| formula | space group | functional | G-modulus [GPa] |
|---|---|---|---|
| Ba2Ni2Sb4WO13 | P21 | ML-r²SCAN+U | 25.6 |
| BaTa4O6 | P4/mmm | ML-DFT (r2SCAN) | 137 |